NdCr$_4$B$_{14}$ (P4$_2$nm, tetragonal) was studied in ML-r²SCAN, where its bulk resistivity at room temperature equals 43.9 μΩ cm.

Within ML-r²SCAN, La$_5$YGe$_4$ (P312, trigonal) is found to have a bulk resistivity at room temperature of 222 μΩ cm.

Within ML-r²SCAN, Y$_2$Ta$_2$N$_3$ (R$\bar{3}$m, rhombohedral) is found to have a bulk resistivity at room temperature of 35.9 μΩ cm.

Tl7Cu15Hg5Bi21 (C2/m) was studied in ML-r²SCAN, where its bulk resistivity at room temperature equals 91 μΩ cm.